Values estimated by a neural network for real and hypothetical materials:

[ML-r2SCAN] LaFe4Mn2 (P42/mnm), (100) slab: surface energy per unit area = 1.49 J/m2
[ML-r2SCANh] ordered HgI0.5Cl2.5 (C2): static relative permittivity = 9.7
[ML-r2SCAN with HSE06 band edges] SrCuScSe2S (Cmcm), lanthanum on the strontium site (remark: further charges may be stable): (+/0) defect level above the top of the valence band = 1.59 eV
[ML-HSE06] Na3CuTa4O12 (P-4m2): predicted electronic band gap = 1.75 eV
[ML-r2SCAN] NaMgMo2N4 (P-3m1): bulk modulus = 206 GPa
[ML-r2SCAN] stack with Tm oxide between amorphous SiO2 and amorphous HfO2 (remark: a learned potential made the glass; this method failed a lab check; the HfO2 is largely crystalline): threshold-voltage change (ΔVTH) = -0.244 V
[ML-r2SCAN] Pu4Ru3Al16 (P4/mmm), neutral vacant plutonium site, Pu-rich: energy of formation = 3.04 eV
[ML-r2SCAN] ordered Hf0.5Ti0.5Se (P4/mmm): plasma frequency ωp = 4.42 eV
[ML-HSE06 on a learned potential's paths] Eu4OCl6 (P63mc), europium vacancy hopping, ion charge: 2, path: the easiest: migration energy barrier = 1.72 eV
[ML-HSE06] CaZnOSe (P4/mmm): predicted electronic band gap = 1.67 eV
[ML-r2SCAN+U] Mg2NbVO6 (P-1): effective mass (holes) = 12.3 m0
[ML-r2SCAN] K2HgSiTe4 (I-4), (110) surface: surface energy per unit area = 0.20 J/m2